ML estimates for possibly hypothetical materials (not simulated directly)

Calculations on monoclinic strontium calcium aluminum nitride SrCa₂Al₂N₄ (space group No. 9) (at T = 300 K) with ML-r2SCAN yield a lattice contribution to thermal conductivity in the isotopically pure limit of 5.6 W m⁻¹ K⁻¹.
With ML-r2SCAN+rVV10, we obtain for monoclinic HfTeO₅ (space group No. 15) a hole effective mass mp* of 1.98 mₑ.
With ML-HSE06, we obtain for the (3 3 1) face of cubic gallium monoarsenide (GaAs) (space group No. 216) (from the bulk band edges) an ionization energy of 5.11 eV.
With ML-HSE06+SOC, we obtain for In0.375Ga0.625As0.4375P0.5625/Al0.6875Ga0.3125As0.625P0.375 on AlAs0.75P0.25(001) (remark: this method failed a lab check) a hole barrier from In₀.₃₇₅Ga₀.₆₂₅As₀.₄₃₇₅P₀.₅₆₂₅ into Al₀.₆₈₇₅Ga₀.₃₁₂₅As₀.₆₂₅P₀.₃₇₅ of 0.37 eV.
Calculations on the (100) surface of Ag3SiS4 (space group I-42m) with ML-r2SCAN yield a work function φ of 5.91 eV.
With ML-r2SCAN+D3, we obtain for amorphous Ge17Te46Se37 (remark: a learned potential made the glass) a formation energy E_f of -0.01 eV per atom.
Calculations on amorphous Si-Ta-O-N (cation ratio Si:Ta = 57:43, N/(N+O) = 0.28) with ML-HSE06 (remark: a learned potential made the glass) yield an estimated energy gap including band tails of 3.38 eV.
With ML-HSE06, we obtain for orthorhombic lead europium zirconium oxide PbEu₂ZrO₆ (space group No. 60) an estimated band gap of 1.55 eV.